Rough figures, taken from calculations and perturbed at random.

With approximate r2SCAN, the charge-state transition level (+/2+) referenced to the VBM for a calcium–vacancy defect pair (Ca$_{\mathrm{Ga}}$–V$_{\mathrm{N}}$) in GaN (gallium(III) nitride) is 0.07 eV.
Approximate r2SCAN predicts the lowest energy found relative to the nearest-neighbour configuration for defects 4.54 Å apart in charge state -3 for a calcium–lutetium defect pair (Ca$_{\mathrm{Hf}}$–Lu$_{\mathrm{Hf}}$) in baddeleyite-type hafnium dioxide to be about -0.3 eV.
Evaluating the change in electron Schottky barrier height for Ga for Si in plane 3 (site 1, with 2 Ge and 2 Si as neighbours) at a contact of amorphous Ti0.50(Si,Ge)0.50 on Si0.5Ge0.5, sample 3 with approximate HSE06 + spin-orbit coupling gives about 0.06 eV.
If you need the diffusion activation energy Q for Ge migration by the vacancy mechanism in Co (P63/mmc, hcp, on Co's site, paired with a vacancy of Co), approximate r2SCAN gives 2.25 eV.
The bulk-to-interface segregation energy ΔE$_{seg}$ (Si$_{0.5}$Ge$_{0.5}$ bulk reference) for Be in place of Ge or Si at the interface of Si0.5Ge0.5 on Si(111) (1.95×10¹⁴ per cm²) (remark: the alloy is an ordered stand-in), according to approximate r2SCAN, is about 0.07 eV.
The approximate HSE06 (VASP, unrelaxed) change in electron Schottky barrier height for substitutional In on Si site 4 of plane 2, with 4 Si nearest neighbors, in sample 2 of an amorphous Mo$_{0.33}$Si$_{0.67}$ contact to Si is 0.23 eV.
Approximate PBE0 association energy ((Ti$_{\mathrm{In}}$–V$_{\mathrm{In}}$)$^{+}$ formed from Ti$_{\mathrm{In}}^{+}$ + V$_{\mathrm{In}}^{0}$, positive if bound) for a titanium–vacancy defect pair (Ti$_{\mathrm{In}}$–V$_{\mathrm{In}}$) in bixbyite indium sesquioxide (Ia-3) (remark: the host may rearrange around Ti_In–v_In(+1)): about 0.0 eV.
The short answer is that the approximate r2SCAN metastable charge-state transition level (4-/3-) referenced to the VBM for a fluorine–phosphorus defect pair (F$_{\mathrm{O}}$–P$_{\mathrm{Si}}$) in hafnon (hafnium orthosilicate) is 5.23 eV.
For Se substituting for Ge in the amorphous Ti$_{0.50}$(Si,Ge)0.50 contact film on Si$_{0.5}$Ge$_{0.5}$ (site 5 with 3 Ti, 1 Ge and 1 Si neighbors, wide sample 10), the E$_{seg}$ (bulk → site) expected from approximate r²SCAN (VASP, relaxed) is about -3.1 eV.
Q: What is the approximate r²SCAN (VASP, unrelaxed, cells: 2, k points: 2) E$_{seg}$ (bulk → site) for substitutional P on Si site 1 (1 Ge and 3 Si neighbours) in plane 3 of the a-Ti$_{0.50}$(Si,Ge)0.50/Si$_{0.5}$Ge$_{0.5}$ contact (wide sample 10)? A: about -0.62 eV.
